At the ML-DFT-r2SCAN level, TiAu2F (space group Ama2, orthorhombic) shows a bulk modulus of 123 GPa.
At the ML-DFT-r2SCAN level, V2Ni3Bi10Au5 (space group P-3m1, trigonal) shows a bulk modulus of 78 GPa.
At the ML-DFT-r2SCAN level, Sc3Cd2TiO8 (space group R-3m, rhombohedral) shows a bulk modulus of 158 GPa.
At the ML-r²SCAN+rVV10 level, La3CeSe4 (space group Cmmm, orthorhombic) shows a bulk modulus of 73 GPa.
At the ML-DFT-r2SCAN level, Ti3Ir2Pt (space group P4/mmm, tetragonal) shows a bulk modulus of 226 GPa.
According to ML-DFT-r2SCAN, Ca6Si2HC3N3 (space group P-1, triclinic) has a bulk modulus of 71 GPa.
According to ML-DFT-r2SCAN, HfGe64 (space group P-43m, cubic) has a bulk modulus of 68 GPa.
According to ML-DFT-r2SCAN, SrMg2PtSi (space group I4mm, tetragonal) has a bulk modulus of 65 GPa.
At the ML-DFT-r2SCAN level, TiAl6Pd9 (space group R-3m, rhombohedral) shows a bulk modulus of 164 GPa.
At the ML-DFT-r2SCAN level, LaNbVO (space group P4/nmm) shows a bulk modulus of 110 GPa.
According to ML-r²SCAN+rVV10, NdAl2H6Rh3 (space group P-3m1, trigonal) has a bulk modulus of 125 GPa.
At the ML-r²SCAN+U level, Si2O3 (space group Fddd, orthorhombic) shows a bulk modulus of 49 GPa.
According to ML-r²SCAN+rVV10, DyCo(CN)6·4H2O (space group Cmcm, orthorhombic) has a bulk modulus of 43 GPa.
At the ML-r²SCAN+U level, TlFeO(CO3) (space group P21/c, monoclinic) shows a bulk modulus of 49 GPa.
At the ML-DFT-r2SCAN level, NaY2Nb2O2 (space group R-3m, rhombohedral) shows a bulk modulus of 90 GPa.
At the ML-DFT-r2SCAN level, Zr5AsP3 (space group Cm, monoclinic) shows a bulk modulus of 137 GPa.